(001) Sr₂AlSiP surface in #11 by ML-r²SCAN+rVV10 → ionisation energy 2.42 eV
WSSe monolayer (S side down) supported on Al(100) by ML-r²SCAN+rVV10 with HSE06 band edges (remark: this method failed a lab check) → φ_Bn 0.51 eV
cobalt nickel copper hydride Co₂Ni₆Cu₂H₅ in #65, (201) face by ML-DFT-PBEsol → surface energy γ 1.71 J/m2
strontium scandium ruthenium oxide Sr₂ScRuO₆ in #14, (212̄) face, from the bulk band edges by ML-DFT-HSE06 → ionisation energy 6.56 eV
YCr₂Ga₂Co₃C₂ in #123 by ML-DFT-r2SCAN → bulk modulus 159 GPa
scandium tungsten oxide Sc₆WO₈ in #225 by ML-DFT-r2SCAN → rigidity modulus 99 GPa
P3₁21 GaPO₄(101̄0) on top of P6₃/mmc V₂AlC(0001) by ML-r²SCAN+rVV10 (remark: this method failed a lab check) → W_sep 2.27 J/m2
amorphous Ta20As5S75 by ML-DFT-HSE06 (remark: a learned potential made the glass) → estimated gap without tail states 2.42 eV
Sr12La18Mg5Sc10 in P4/mmm, (001) surface by ML-DFT-r2SCAN → r²SCAN adsorption energy of O -3.00 eV
TiAs2O7 in C2/c, N on As's site by ML-r²SCAN with HSE06 band edges (remark: further charges may be stable) → (0/+) donor level above the valence band 2.05 eV
ZrFe₂TeP in #107 by ML-DFT-r2SCAN → bulk modulus 87 GPa
RaSrBi4B8O20 in R32 by ML-DFT-HSE06 → total (electronic + ionic) dielectric constant 16.1
LaGaO₃/La₀.₅Bi₀.₅GaO₃ heterojunction, pseudomorphic on CaTiO₃(001) by an ML model of a dielectric-dependent hybrid + spin-orbit coupling (remark: this method failed a lab check) → valence band offset E_v(LaGaO₃) − E_v(La₀.₅Bi₀.₅GaO₃) -0.88 eV
calcium indium oxide CaIn₂O₄ in #227, calcium monovacancy, at the chemical potential limit most favorable to the defect by ML-r²SCAN with HSE06 band edges (remark: further charges may be stable) → energy of defect formation with the Fermi level at the gap centre 3.90 eV
amorphous Cu30Zr16Ta39Co15 by ML-DFT-r2SCAN (remark: a learned potential made the glass) → density ρ 11.86 g/cm3
Sr2ZnSb2 in Cmc21, neutral Sr vacancy, Sr-rich by ML-r²SCAN+rVV10 → formation enthalpy 3.51 eV